{"formula": "a-SiGaSrOx (Si:Ga:Sr = 86:9:5)", "xc": "ML-r2SCAN+rVV10", "remark": "a learned potential made the glass", "E_form [eV per atom]": -2.91}
{"formula": "a-Ge–Te–S (11 at.% Ge, 30 at.% Te and 59 at.% S)", "xc": "ML-r2SCAN+rVV10", "remark": "a learned potential made the glass", "E_form [eV per atom]": 0.00}
{"formula": "a-ZrBaOx (Zr:Ba = 92:8)", "xc": "ML-r2SCAN+rVV10", "remark": "a learned potential made the glass", "E_form [eV per atom]": -3.64}
{"formula": "a-Si0.49Ca0.47Al0.04Ox", "xc": "ML-r2SCAN+rVV10", "remark": "a learned potential made the glass", "E_form [eV per atom]": -3.22}
{"formula": "Cu–Co–Si amorphous alloy (57 at.% Cu, 35 at.% Co and 8 at.% Si)", "xc": "ML-r²SCAN", "remark": "a learned potential made the glass", "E_form [eV per atom]": 0.10}
{"formula": "amorphous Si48La24B18Al10 oxide", "xc": "ML-r2SCAN+rVV10", "remark": "a learned potential made the glass", "E_form [eV per atom]": -3.14}
{"formula": "a-Si0.62Mg0.34B0.04Ox", "xc": "ML-r2SCAN+rVV10", "remark": "a learned potential made the glass", "E_form [eV per atom]": -2.95}
{"formula": "a-Y0.71Al0.25Si0.04Ox", "xc": "ML-r2SCAN+rVV10", "remark": "a learned potential made the glass", "E_form [eV per atom]": -3.66}